Estimated by a model fitted to DFT

[ML-estimated HSE06] SiC in P63mc, Co on interstitial sites carrying total charge +3, 4H: migration barrier = 3.22 eV
[surrogate r2SCAN] WSe2, mobile interstitial Si, q = 0, bulk 2H: activation energy for migration = 0.96 eV
[surrogate HSE06] monoclinic ZrO2, vacancy-mediated Al_Zr (V_Zr partner), q = -5: migration barrier = 2.14 eV
[surrogate r2SCAN] rhombohedral LaAlO3, Hf on interstitial sites with charge +2: migration energy = 1.63 eV
[ML-estimated r²SCAN] ZrSiO4 in I41/amd, vanadium migration by the interstitial mechanism, zircon-type, charge 0: migration barrier = 0.7 eV